| Formula | Space group | Case | Method | Remark | Result |
|---|---|---|---|---|---|
| InPm$_2$Te | Fm-3m | (110) surface | ML-r2SCAN+rVV10 | - | electron work function 3.5 eV |
| Nb$_3$Au on a Ge (110) substrate | - | - | ML-r2SCAN with HSE06 band edges | this method failed a lab check | electron barrier height 0.5 eV |